These calculated values have been blurred a little, so none is exact

approximate HSE06 gives La on Zr's site next to a vacancy of O in Hf0.5Zr0.5O2 in hafnia's polar orthorhombic form, with Hf and Zr in alternate (001) planes a fixed-charge binding energy (q = -1) of 0.24 eV. approximate r2SCAN predicts that Ar_i in the 0 charge state in polar orthorhombic HfO2 has a migration barrier (along [1 0 0]) of 1.63 eV. approximate HSE06 gives the O vacancy paired with interstitial H in θ-Al2O3 (remark: the atom fills the vacancy) a (+1/-1) level measured from the valence band maximum of 5.41 eV. approximate HSE06 gives substitutional Nb on the Zr sublattice in monoclinic ZrO2 a location of ε(+1/0) above the valence band edge of 3.78 eV. approximate HSE06 gives a vacancy left by a missing Y atom and a single N atom replacing O on neighbouring sites in cubic Y2O3 in Ia-3 an energy lowering upon pairing, N_O(0) + v_Y(-3) → N_O–v_Y(-3) of 0.13 eV. approximate HSE06 gives the Ge-on-Al substitution in the first coordination shell of Ge substituting for Al in wurtzite AlN (remark: the host may rearrange around Ge_Al–Ge_Al(-2)) a transition level above valence band (0/-2) of 5.3 eV. approximate r2SCAN predicts that interstitially diffusing Ag, q = +1 in 3C-SiC has a long-range migration barrier (in all three dimensions) of 1.05 eV. approximate r2SCAN predicts that diffusing Au interstitials with charge +3 in rutile TiO2 (remark: The test that the top is a first-order saddle didn't settle) has an energy barrier for diffusion (excluding formation) (along [0 0 1]) of 0.85 eV. approximate HSE06 predicts that the 1NN complex of a vacancy on the La sublattice with a vacancy left by a missing O atom in rhombohedral LaAlO3 in R-3c has a binding energy (positive if they attract) (v_La(-3) + v_O(+1) → v_La–v_O(-2)) of -0.09 eV. approximate HSE06 predicts that the nearest-neighbour configuration of the Al-on-C substitution and Be at a site normally held by C in C in Fd-3m has a ε(0/-1) referenced to the valence band edge of 1.69 eV. approximate HSE06 gives the 1NN complex of the Sc-on-Ti substitution with Na substituting for Sr in tetragonal SrTiO3 (remark: sensitive to the host's soft mode; the perfect host can distort, which the reference lacks; the host may rearrange around Na_Sr–Sc_Ti(0)) a binding energy associated with Na_Sr(-1) + Sc_Ti(-1) + 2 h⁺ → Na_Sr–Sc_Ti(0) of 0.31 eV. approximate HSE06 predicts that a single C atom replacing S immediately neighbouring substitutional C on the S site in molybdenite (MoS2) in P63/mmc has a reaction energy gain for C_S(0) + C_S(0) → C_S–C_S(0) of 0.71 eV. approximate HSE06 gives a complex of aluminum on the boron site and substitutional beryllium on the boron sublattice in bulk hexagonal BN a transition level for 0/-1 relative to the VBM of 1.91 eV. approximate HSE06 predicts that Ga in place of one As atom next to a Se atom occupying an As site in cubic GaAs has a binding energy (attraction positive) for Ga_As(-1) + Se_As(+1) → Ga_As–Se_As(0) of 0.03 eV. approximate HSE06 gives the V_Se-V_Se complex in zinc-blende ZnSe a binding energy of the 0 complex of 0.67 eV. approximate HSE06 gives F on the O sublattice adjacent to Ti occupying one Hf site in hafnon, HfSiO4 a thermodynamic -1/-3 level above the valence band of 6.47 eV. approximate HSE06 gives S on O's site next to a vacancy of Si in α-quartz SiO2 (remark: S_O–v_Si(-4) may not be converged) a ε(-2/-4) measured down from the conduction band edge of 0.73 eV. approximate HSE06 predicts that the nearest-neighbour configuration of Li at a site normally held by Ga and substitutional Fe on the Ga site in wurtzite GaN has a +1/0 level, VBM-referenced of 0.25 eV. approximate HSE06 gives the In_Ga-S_O complex in β-Ga2O3 a +2/0 level below the conduction band minimum of 2.94 eV. approximate HSE06 gives substitutional Y on the Ge sublattice in quartz-type GeO2 (remark: Y_Ge can rearrange into a lower defect; the host may rearrange around Y_Ge(+1); the host may rearrange around Y_Ge(+2); a lower state of Y_Ge(+2) may be missing) a +2/+1 thermodynamic level (from VBM) of 0.48 eV. approximate HSE06 predicts that N atom at an interstitial site with charge -1 in BAs in F-43m (zinc-blende) has an activation energy for migration (in all three dimensions) of 1.59 eV. approximate HSE06 gives the Si_Ge-V_Ge pair in diamond-cubic Ge a location of ε(-1/-2) above the valence band edge of 0.4 eV. approximate HSE06 predicts that the P-on-Ge substitution and interstitial O on neighbouring sites in zinc-blende SiGe in F-43m (an ordered alloy) has a binding energy (positive if they attract) (between neutral defects) of 0.24 eV. approximate HSE06 gives substitutional Mg on the Sc sublattice paired with substitutional N on the O sublattice in cubic Sc2O3 in Ia-3 a 0/-1 charge-state transition energy above the VBM of 2.19 eV.